Surrogate-model predictions

ML-estimated r²SCAN+rVV10 gives P-421c Pd4Se(110) on P-6m2 WC(10-10) a work of separation (WoS) of 3.58 J m-2.
ML-estimated r²SCAN+rVV10 gives trigonal ZrTe$_{2}$ (0001) on a cubic LiZnN (100) substrate (remark: this method failed a lab check: work of separation) a work of separation (WoS) of 0.65 J m-2.
ML-estimated r²SCAN+rVV10 predicts that P63/mmc PtSb(10-11) on Fm-3m SrTe(100) (remark: this method failed a lab check: work of separation) has a work of separation (WoS) of 1.01 J m-2.
ML-estimated r²SCAN+rVV10 gives rhombohedral RbHoSe$_{2}$ (10-11) on a trigonal CaMg$_{2}$Bi$_{2}$ (0001) substrate a work of separation (WoS) of 0.51 J m-2.
ML-estimated r²SCAN+rVV10 gives P6/mmm TaB2(0001) on P63/mmc PtSb(10-10) a work of separation (WoS) of 3.26 J m-2.
ML-estimated r²SCAN+rVV10 gives cubic Li (111) on a cubic FeNi$_{3}$ (100) substrate a work of separation (WoS) of 2.65 J m-2.
ML-estimated r²SCAN+rVV10 gives Pbcn V2C(110) on P63/mmc PdTe(10-10) a work of separation (WoS) of 3.48 J m-2.
ML-estimated r²SCAN+rVV10 gives hexagonal MgTe (10-10) on a trigonal AgScSe$_{2}$ (10-12) substrate a work of separation (WoS) of 0.56 J m-2.
ML-estimated r²SCAN+rVV10 gives Imma BaAg2(011) on I-42d AgGaSe2(101) (remark: this method failed a lab check: work of separation) a work of separation (WoS) of 1.11 J m-2.
ML-estimated r²SCAN+rVV10 gives trigonal CaMg$_{2}$N$_{2}$ (10-11) on a tetragonal GeO$_{2}$ (110) substrate a work of separation (WoS) of 1.01 J m-2.
ML-estimated r²SCAN+rVV10 gives rhombohedral CdCN$_{2}$ (01-12) on an orthorhombic Gd$_{3}$GaO$_{6}$ (110) substrate a work of separation (WoS) of 1.19 J m-2.
ML-estimated r²SCAN+rVV10 gives cubic Ni$_{3}$Ge (110) on a cubic Bi$_{4}$Si$_{3}$O$_{12}$ (100) substrate (remark: this method failed a lab check: work of separation) a work of separation (WoS) of 1.61 J m-2.
ML-estimated r²SCAN+rVV10 gives cubic Rh (100) on a cubic NaCl (110) substrate (remark: this method failed a lab check: work of separation) a work of separation (WoS) of 0.76 J m-2.
ML-estimated r²SCAN+rVV10 predicts that orthorhombic MoO$_{3}$ (100) on a rhombohedral Ag$_{3}$AsSe$_{3}$ (11-20) substrate has a work of separation (WoS) of 0.32 J m-2.
ML-estimated r²SCAN+rVV10 gives Im-3m Cr(100) on I4/mmm TaNi2(112) a work of separation (WoS) of 4.04 J m-2.
ML-estimated r²SCAN+rVV10 gives hexagonal Ti$_{2}$GaC (0001) on a tetragonal CdAs$_{2}$ (100) substrate (remark: this method failed a lab check: work of separation) a work of separation (WoS) of 3.22 J m-2.
ML-estimated r²SCAN+rVV10 gives cubic Na (110) on a tetragonal CuAlS$_{2}$ (110) substrate (remark: this method failed a lab check: work of separation) a work of separation (WoS) of 0.78 J m-2.
ML-estimated r²SCAN+rVV10 gives R-3m Sr2NBr(0001) on I4/mmm Sr2TiO4(001) a work of separation (WoS) of 0.29 J m-2.
ML-estimated r²SCAN+rVV10 predicts that orthorhombic NiSi (111) on a tetragonal RuO$_{2}$ (110) substrate has a work of separation (WoS) of 2.62 J m-2.
ML-estimated r²SCAN+rVV10 gives rhombohedral RbTbSe$_{2}$ (10-14) on a trigonal BaMg$_{2}$Sb$_{2}$ (0001) substrate a work of separation (WoS) of 0.66 J m-2.
ML-estimated r²SCAN+rVV10 gives orthorhombic BaCl$_{2}$ (001) on a monoclinic LaNbO$_{4}$ (22-1) substrate a work of separation (WoS) of 0.91 J m-2.
ML-estimated r²SCAN+rVV10 predicts that Cu(111) on ThO2(111) (fluorite structure) (remark: this method failed a lab check: a work of adhesion's change between two substrates) has an interfacial cleavage energy of 1.01 J m-2.
ML-estimated r²SCAN+rVV10 gives cubic YAg (110) on a cubic PrCd (100) substrate a work of separation (WoS) of 1.8 J m-2.
ML-estimated r²SCAN+rVV10 gives hexagonal YSi$_{2}$ (10-10) on a monoclinic Ni$_{5}$Ge$_{3}$ (100) substrate a work of separation (WoS) of 3.36 J m-2.
ML-estimated r²SCAN+rVV10 predicts that P-62m TaN(10-10) on P-421c Pd4Se(001) has a work of separation (WoS) of 3.78 J m-2.
ML-estimated r²SCAN+rVV10 gives P6/mmm LaGa2(0001) on Fm-3m ZrO2(111) (remark: this method failed a lab check: work of separation) a work of separation (WoS) of 1.35 J m-2.
ML-estimated r²SCAN+rVV10 gives Pm-3m Ni3Si(111) on P21/c MoO2(100) a work of separation (WoS) of 1.76 J m-2.
ML-estimated r²SCAN+rVV10 gives orthorhombic Bi$_{2}$Al$_{4}$O$_{9}$ (010) on a rhombohedral Sr$_{3}$V$_{2}$O$_{8}$ (01-12) substrate a work of separation (WoS) of 0.75 J m-2.
ML-estimated r²SCAN+rVV10 predicts that rhombohedral PtTe (0001) on a cubic Fe$_{4}$N (111) substrate has a work of separation (WoS) of 2.02 J m-2.
ML-estimated r²SCAN+rVV10 gives cubic TiTc (100) on a tetragonal ZnAl$_{2}$Te$_{4}$ (100) substrate (remark: this method failed a lab check: work of separation) a work of separation (WoS) of 1.87 J m-2.
ML-estimated r²SCAN+rVV10 predicts that tetragonal BiOBr (001) on a tetragonal Cu$_{2}$CdSnS$_{4}$ (001) substrate has a work of separation (WoS) of 0.35 J m-2.
ML-estimated r²SCAN+rVV10 gives Pm-3m NbRh3(110) on I-42d CuGaS2(110) (remark: this method failed a lab check: work of separation) a work of separation (WoS) of 2.98 J m-2.